amorphous Zr57Y27Al16 oxide was studied in ML-r2SCAN+rVV10 (remark: a learned potential made the glass), where its formation energy equals -3.67 eV/atom.

amorphous Si0.74Zr0.1Al0.1Mg0.06O1.544N0.231 was studied in ML-r2SCAN+rVV10 (remark: a learned potential made the glass), where its formation energy equals -2.76 eV/atom.

Within ML-r2SCAN+rVV10, amorphous La32Ga23Ge45 (at.%) (remark: a learned potential made the glass) is found to have a formation energy of -0.55 eV/atom.

amorphous (SnO2)0.856(B2O3)0.07(SiO2)0.075 was studied in ML-r2SCAN+rVV10 (remark: a learned potential made the glass), where its formation energy equals -1.86 eV/atom.

Within ML-r2SCAN+rVV10, amorphous Zr57Y43 oxide (remark: a learned potential made the glass) is found to have a formation energy of -3.76 eV/atom.

Within ML-r2SCAN+rVV10, amorphous Ge12Te62S26 (at.%) (remark: a learned potential made the glass) is found to have a formation energy of 0.01 eV/atom.

Within ML-r2SCAN+rVV10, amorphous Mg25Te41S34 (at.%) (remark: a learned potential made the glass) is found to have a formation energy of -0.55 eV/atom.

Within ML-r2SCAN+rVV10, amorphous Hf70Sc18Al12 oxynitride with 42% N (remark: a learned potential made the glass) is found to have a formation energy of -2.82 eV/atom.

Within ML-r2SCAN+rVV10, amorphous (Al2O3)0.504(ZrO2)0.299(Y2O3)0.071(SrO)0.126 (remark: a learned potential made the glass) is found to have a formation energy of -3.39 eV/atom.

amorphous (SiO2)0.74(GeO2)0.16(ZrO2)0.1 was studied in ML-r2SCAN+rVV10 (remark: a learned potential made the glass), where its formation energy equals -2.82 eV/atom.

amorphous Fe61Co27Nb12 was studied in ML-DFT (r2SCAN) (remark: a learned potential made the glass), where its formation energy equals 0.10 eV/atom.

amorphous Ti48Bi35Hf17 oxide was studied in ML-r2SCAN+rVV10 (remark: a learned potential made the glass), where its formation energy equals -2.78 eV/atom.